{"formula": "junction between Ge0.875Si0.125 and Si0.15625Ge0.71875Sn0.125 on a (110) GaAs substrate", "xc": "ML-HSE06 with spin–orbit coupling", "remark": "this method failed a lab check", "valence-band edge of Si0.125Ge0.875 above that of Si0.15625Ge0.71875Sn0.125 [eV]": -0.2}
{"formula": "junction between In0.3125Al0.6875As0.5Sb0.5 and Al0.375In0.625As on a (001) ZnTe substrate", "xc": "ML-HSE06 with spin–orbit coupling", "remark": "this method failed a lab check", "valence-band edge of In0.3125Al0.6875As0.5Sb0.5 above that of In0.625Al0.375As [eV]": 0.2}